Estimates for ideal, clean interfaces

Formula  Method  Remark  Ideal work of separation [J/m²]
CaPtO<sub>3</sub>(110) on top of MgSc<sub>2</sub>S<sub>4</sub>(110)  surrogate r2SCAN+rVV10  -  2.31
Ti(0001) on top of TiB(001)  surrogate r2SCAN+rVV10  -  5.34
ThIr<sub>5</sub>(10-10) on top of Te<sub>3</sub>SeO<sub>8</sub>(001)  surrogate r2SCAN+rVV10  this method failed a lab check: work of separation  2.04
Ni<sub>3</sub>Ge(100) on top of Pt<sub>2</sub>Si(101)  surrogate r2SCAN+rVV10  -  3.8